Machine-learning estimates, not calculations

compound  method  ideal work of separation [J/m^2]
rhombohedral B13C2(0001) deposited on cubic VIr3(111)  estimated r2SCAN+rVV10  5.76
monoclinic Cu2SiS3(010) deposited on cubic ZnAl2S4(110)  estimated r2SCAN+rVV10  0.66
cubic PdAs2(100) deposited on hexagonal Ru2B3(10-11)  estimated r2SCAN+rVV10  2.52
P-31m Ta2N(0001) on Fm-3m CoSi2(110)  estimated r2SCAN+rVV10  5.12